Compound; Symmetry; Method; Result
Zr4Ti3; #174; ML-DFT (r2SCAN); highest plasma frequency ωp in any direction 2.71 eV
BaY2Se2S2; P2/m; ML-r²SCAN+rVV10 and r²SCAN; band center of the strongest IR absorption 201 cm-1
La2Sc2Ag2N; #216; ML-r²SCAN+rVV10; ε2^inter(3 eV) 8.0
MnCuCdP2; #62; ML-r²SCAN+rVV10; saturation magnetic polarisation Js 0.004 T
K2Pu4Fe3Ag9F36; #6; ML-r²SCAN+U; second-order elastic constant C33 74 GPa
HfW4B5; #157; ML-DFT (r2SCAN); atomic volume 10.8 Å³ per atom
Cd3IrO6; #148; ML-r²SCAN and HSE06; band center of the strongest IR absorption 533 cm-1
TaRe5V6; #71; ML-DFT (r2SCAN); minimum plasma frequency 5.48 eV